amorphous Se-Ge-S (33 at.% Ge and 20 at.% S, balance Se) by ML-r2SCAN+rVV10 (remark: a learned potential made the glass) → density ρ 3.7 g/cm^3
amorphous Co-B-Si (19 at.% B and 4 at.% Si, balance Co) by ML-r2SCAN (remark: a learned potential made the glass) → density ρ 8.2 g/cm^3
amorphous Si23.5Al12.6O60.1N3.8 by ML-r2SCAN+rVV10 (remark: a learned potential made the glass) → density ρ 2.5 g/cm^3
amorphous boron magnesium oxide (B0.55Mg0.45O1.275) by ML-r2SCAN+rVV10 (remark: a learned potential made the glass) → density ρ 2.5 g/cm^3
amorphous Zn32In30Mg27Sn11 oxide by ML-r2SCAN+rVV10 (remark: a learned potential made the glass) → density ρ 5.7 g/cm^3
amorphous Se-Ge-Sb (32 at.% Ge and 13 at.% Sb, balance Se) by ML-r2SCAN+rVV10 (remark: a learned potential made the glass) → density ρ 4.8 g/cm^3
amorphous Ge34Te21Se45 by ML-r2SCAN+rVV10 (remark: a learned potential made the glass) → density ρ 4.6 g/cm^3
amorphous silicon phosphorus potassium oxide (Si0.55P0.26K0.19O1.845) by ML-r2SCAN+rVV10 (remark: a learned potential made the glass) → density ρ 2.3 g/cm^3
amorphous Co-W-Ni-P (33 at.% W, 30 at.% Ni and 4 at.% P, balance Co) by ML-r2SCAN (remark: a learned potential made the glass) → density ρ 13.4 g/cm^3
amorphous Ca65Cu24Mg11 by ML-r2SCAN (remark: a learned potential made the glass) → density ρ 2.4 g/cm^3
amorphous Se-Sb-Ge (41 at.% Sb and 9 at.% Ge, balance Se) by ML-r2SCAN+rVV10 (remark: a learned potential made the glass) → density ρ 5.2 g/cm^3
amorphous Si26.5La8.3Zr4.7O31.4N29 by ML-r2SCAN+rVV10 (remark: a learned potential made the glass) → density ρ 4.1 g/cm^3
amorphous La27.2Al18.1O27.9N26.8 by ML-r2SCAN+rVV10 (remark: a learned potential made the glass) → density ρ 5.4 g/cm^3
amorphous titanium aluminum niobium silicon oxide (Ti0.28Al0.25Nb0.24Si0.23O1.995) by ML-r2SCAN+rVV10 (remark: a learned potential made the glass) → density ρ 3.5 g/cm^3
amorphous Cr69P16Ca15 oxide by ML-r2SCAN+rVV10 (remark: a learned potential made the glass) → density ρ 3.7 g/cm^3
amorphous Hf25.7Al10.5O56.7N7 by ML-r2SCAN+rVV10 (remark: a learned potential made the glass) → density ρ 8.2 g/cm^3
amorphous tantalum zirconium barium oxide (Ta0.67Zr0.2Ba0.13O2.205) by ML-r2SCAN+rVV10 (remark: a learned potential made the glass) → density ρ 7.0 g/cm^3
a-Si0.68Al0.17B0.15O0.83N0.68 by ML-r2SCAN+rVV10 (remark: a learned potential made the glass) → density ρ 2.7 g/cm^3
amorphous Zr-Au-B-Ni (32 at.% Au, 15 at.% B and 12 at.% Ni, balance Zr) by ML-r2SCAN (remark: a learned potential made the glass) → density ρ 10.6 g/cm^3
amorphous Mo91La9 oxynitride with 11% N by ML-r2SCAN+rVV10 (remark: a learned potential made the glass) → density ρ 5.1 g/cm^3
amorphous Ta-Al (34 at.% Al, balance Ta) by ML-r2SCAN (remark: a learned potential made the glass) → density ρ 12.4 g/cm^3
amorphous (Ti0.44Zr0.41Hf0.15)O2 by ML-r2SCAN+rVV10 (remark: a learned potential made the glass) → density ρ 5.5 g/cm^3
amorphous hafnium tantalum oxide (Hf0.58Ta0.42O2.21) by ML-r2SCAN+rVV10 (remark: a learned potential made the glass) → density ρ 8.8 g/cm^3
amorphous niobium bismuth oxide (Nb0.53Bi0.47O2.03) by ML-r2SCAN+rVV10 (remark: a learned potential made the glass) → density ρ 6.4 g/cm^3
amorphous Ga19In11Se56Te14 by ML-r2SCAN+rVV10 (remark: a learned potential made the glass) → density ρ 5.1 g/cm^3
amorphous Ni-W-Zr (24 at.% W and 12 at.% Zr, balance Ni) by ML-r2SCAN (remark: a learned potential made the glass) → density ρ 11.7 g/cm^3
amorphous Ge19S55Te26 by ML-r2SCAN+rVV10 (remark: a learned potential made the glass) → density ρ 3.6 g/cm^3
amorphous Fe84Si16 oxide by ML-r2SCAN+rVV10 (remark: a learned potential made the glass) → density ρ 4.5 g/cm^3
amorphous yttrium silicon aluminum oxide (Y0.36Si0.36Al0.28O1.68) by ML-r2SCAN+rVV10 (remark: a learned potential made the glass) → density ρ 3.7 g/cm^3
amorphous silicon boron titanium oxide (Si0.71B0.26Ti0.03O1.87) by ML-r2SCAN+rVV10 (remark: a learned potential made the glass) → density ρ 2.1 g/cm^3
amorphous Co-B-Ga (13 at.% B and 6 at.% Ga, balance Co) by ML-r2SCAN (remark: a learned potential made the glass) → density ρ 8.5 g/cm^3
amorphous silicon boron oxide (Si0.74B0.26O1.87) by ML-r2SCAN+rVV10 (remark: a learned potential made the glass) → density ρ 2.1 g/cm^3